orthorhombic AgYGeO₄ (Pnma), 300 K | ML-DFT-r2SCAN | isotopically pure lattice thermal conductivity: 2.19 W/(m K)
rhombohedral Ti₇Cl₆F₈ (R3), temperature: 300 | ML-r²SCAN+rVV10 | mean lattice thermal conductivity with one isotope of each element at 300 K by the Boltzmann equation in r2SCAN: 4.5 W/(m K)
SrSiP2 (C2/c) | ML-DFT-r2SCAN | mean lattice thermal conductivity with one isotope of each element at 300 K by the Boltzmann equation in r2SCAN: 1.71 W/(m K)
orthorhombic YLaS₃ (Pnma), 300 K | ML-DFT-r2SCAN | isotopically pure lattice thermal conductivity: 1.93 W/(m K)